Surrogate-model predictions

compound; symmetry; case; theory; result
bixbyite In2O3; -; first-neighbour pair formed by an interstitial F atom and the O monovacancy; estimated HSE06; binding energy, neutral complex from neutral partners 3.04 eV
rhombohedral LaAlO3; -; F_O substitution next to substitutional Se on the O sublattice; surrogate HSE06; binding energy associated with F_O(+1) + Se_O(0) → F_O–Se_O(+1) 0.21 eV
HfZrO4; Pc; Be substituting for Hf paired with Be on the Hf site, an ordered alloy; ML-HSE06; association energy for Be_Hf(-1) + Be_Hf(-1) → Be_Hf–Be_Hf(-2) 1.14 eV
ferroelectric orthorhombic HfO2; -; La on Hf's site next to interstitial Ni; ML-predicted HSE06; binding energy (positive if they attract) (La_Hf(-1) + Ni_i(+4) → La_Hf–Ni_i(+3)) 1.11 eV
monoclinic ZrO2; P21/c; nearest-neighbour configuration of a single Fe interstitial and S substituting for O; ML-predicted HSE06; fixed-charge binding energy (q = +8) -1.51 eV
C; Fd-3m; complex of the Be_C substitutional defect and interstitial Cr at nearest-neighbour separation; surrogate HSE06; binding energy for E_F pinned at mid-gap 4.54 eV
α-quartz SiO2; P3221; Zr-on-Si substitution paired with the Li_Si substitutional defect at nearest-neighbour distance; estimated HSE06; binding energy (positive if they attract) (Li_Si(-3) + Zr_Si(0) → Li_Si–Zr_Si(-3)) 0.42 eV
wurtzite BeO; -; Ca_Be-F_O pair; ML-predicted HSE06; complex binding energy with E_F at mid-gap 0.75 eV
diamond-cubic Ge; Fd-3m; Al replacing a Ge atom paired with a Te atom occupying a Ge site; ML-HSE06; energy released by the reaction Al_Ge(-1) + Te_Ge(+2) → Al_Ge–Te_Ge(+1) 0.84 eV
beta-Ga2O3; C2/m; Ti substituting for Ga paired with Ga at an interstitial site at nearest-neighbour distance; ML-estimated HSE06; binding energy when E_F lies at mid-gap -0.92 eV
zinc-blende ZnTe; -; complex of C substituting for Zn and the Na-on-Zn substitution at nearest-neighbour separation; surrogate HSE06; binding energy for E_F pinned at mid-gap 0.48 eV
hexagonal La2O3; P-3m1; Sb-on-La substitution paired with S at a site normally held by O at nearest-neighbour distance; ML-predicted HSE06; binding energy for all-neutral constituents 0.97 eV
α-Al2O3; R-3c; Li interstitial beside a C interstitial; ML-HSE06; binding energy (Fermi level at mid-gap) 0.57 eV
wurtzite GaN; P63mc; complex of Ca replacing a Ga atom and interstitial Fe; ML-estimated HSE06; binding energy for all-neutral constituents 3.04 eV
β-Si3N4; -; Y atom occupying a Si site beside an O atom occupying a N site; ML-HSE06; binding energy (Fermi level at the conduction band's bottom) -0.59 eV
zinc-blende AlAs; F-43m; single Cl interstitial next to Be at an interstitial site; estimated HSE06; equilibrium binding energy at the valence band's top -0.36 eV
alpha-quartz GeO2; P3121; Al_Ge substitution next to Na substituting for Ge; ML-predicted HSE06; binding energy of the -2 complex 0.23 eV
wurtzite AlN; -; As on Al's site next to Ga on Al's site; estimated HSE06; neutral binding energy 0.05 eV
fluorite CaF2; -; complex of an Y atom occupying a Ca site and the F vacancy; ML-HSE06; fixed-charge binding energy (q = +2) -0.63 eV
zinc-blende GaAs; F-43m; nearest-neighbour pair of the Mn_i defect and substitutional Cu on the Ga site; ML-estimated HSE06; binding energy (Fermi level at mid-gap) 1.27 eV
hafnon (HfSiO4); -; B on Si's site next to Hf on O's site; ML-estimated HSE06; complex binding energy for total charge -2 0.61 eV
zinc-blende GaP; -; nearest-neighbor pair of a Fe atom at an interstitial site and Te at a P site; ML-predicted HSE06; binding energy for Te_P(+1) + Fe_i(0) → Te_P–Fe_i(+1) 0.06 eV
zinc-blende ZnS; -; P-on-Zn substitution and substitutional Ag on the Zn site side by side; ML-predicted HSE06; fixed-charge binding energy for Ag_Zn(-1) + P_Zn(-1) → Ag_Zn–P_Zn(-2) -0.14 eV
cubic Y2O3; -; Mg on Y's site next to Si on Y's site; ML-predicted HSE06; fixed-charge binding energy for Mg_Y(0) + Si_Y(+1) → Mg_Y–Si_Y(+1) 0.8 eV
c-Si; -; F_Si substitutional defect next to substitutional Zn on the Si site; ML-estimated HSE06; binding energy, neutral complex from neutral partners 3.26 eV
rutile TiO2; -; N substituting for O paired with Si on the Ti site; ML-predicted HSE06; binding energy evaluated at mid-gap 0.16 eV
wurtzite ZnO; P63mc; F on O's site next to K on Zn's site; estimated HSE06; binding energy (positive if they attract) (F_O(+1) + K_Zn(-1) → F_O–K_Zn(0)) 1.1 eV
zinc-blende SiGe; -; C_Si-Se_Si complex, an ordered alloy; surrogate HSE06; pair binding energy at total charge +2 0.03 eV
zinc-blende CdTe; F-43m; vacancy on the Te sublattice immediately neighbouring an interstitial Cu atom; surrogate HSE06; binding energy in the neutral charge state 0.61 eV
zinc-blende InP; F-43m; Na on In's site next to interstitial Na; ML-estimated HSE06; binding energy for all-neutral constituents 1.8 eV
4H-SiC; -; first-neighbour pair formed by a single B atom replacing C and Na on the Si sublattice; ML-estimated HSE06; fixed-charge binding energy for B_C(-1) + Na_Si(0) → B_C–Na_Si(-1) 1.25 eV
litharge-type SnO; -; In_Sn-La_Sn complex; ML-predicted HSE06; E_B (neutral) 0.89 eV